ML estimates for materials that may not exist.

Fm-3m LaBi(100) on I23 Bi12GeO20(110) was studied in ML-r2SCAN+rVV10 with HSE06 band edges (remark: this method failed a lab check), where its φ_Bn equals 0.65 eV.
cubic NbC(100) on top of cubic AlSb(110), fit 2 was studied in ML-r2SCAN+rVV10 with HSE06 band edges (remark: this method failed a lab check), where its φ_Bn equals 1.11 eV.
orthorhombic Pd7Se4(110) on top of orthorhombic Bi2Al4O9(010) was studied in ML-r2SCAN+rVV10 with HSE06 band edges (remark: this method failed a lab check), where its φ_Bn equals 1.49 eV.
tetragonal TaP(001) on top of monoclinic VS4(010) was studied in ML-r2SCAN+rVV10 with HSE06 band edges (remark: this method failed a lab check), where its φ_Bn equals 1.12 eV.